AgKS (Cmcm, #63) | ML-r2SCAN+rVV10 | ΔHf -0.8 eV per atom